{"formula": "Be on H-terminated diamond(001)", "xc": "ML-r2SCAN meta-GGA", "interface energy [J m-2]": 2.12}